{"compound": "Pm-3m NiAl(111) on Pnma YF3(010)", "method": "ML-r²SCAN+rVV10 with HSE06 band edges", "remark": "this method failed a lab check", "ΦBp [eV]": 7.28}